{"compound": "lithium calcium aluminium fluoride", "space_group": "P321, No. 150", "system": "(10-10) facet", "method": "ML-DFT-r2SCAN", "γ_surf [J m-2]": 0.74}
{"compound": "Gd₂SeS₆", "space_group": "Iba2, No. 45", "system": "Gdᵢ diffusion, ion charge: 3, path: the easiest", "method": "ML-HSE06 on a learned potential's paths", "diffusion barrier [eV]": 0.96}
{"compound": "Sc5In2Sb2", "space_group": "Cmce", "method": "ML-DFT-r2SCAN", "plasma energy [eV]": 1.41}
{"compound": "Sc₂(HPO₃)₃", "space_group": "P6₃/m, No. 176", "method": "ML-DFT-HSE06", "estimated bandgap energy [eV]": 6.83}